Neural-network predictions for known or invented materials (not first-principles results)

| Formula | Space group | Theory | Estimated band gap [eV] |
|---|---|---|---|
| cubic AlVTa6 | Pm-3, No. 200 | ML-r2SCAN | 0.00 |